Estimated by a model fitted to DFT

| formula | symmetry | system | functional | binding energy (positive if they attract) (Sn_Hf(0) + Mn_i(+2) → Sn_Hf–Mn_i(+2)) [eV] |
|---|---|---|---|---|
| monoclinic hafnium(IV) oxide | P21/c, No. 14 | nearest-neighbor Mn_i–Sn_Hf pair | surrogate HSE06 | 0.27 |